non-crystalline Zn-O-N (N/(N+O) = 0.7)
functional: ML-r2SCAN+rVV10
remark: a learned potential made the glass
mean cation coordination number: 4.08